Machine-learning estimates for known or invented materials (not simulated directly):

ML-r²SCAN run on gold in platinum at 900 K finished: free energy of segregation to grain boundaries = -0.14 eV
ML-HSE run on Sr8Sn3PbAu4Se20 in Cmmm finished: estimated band gap = 0.19 eV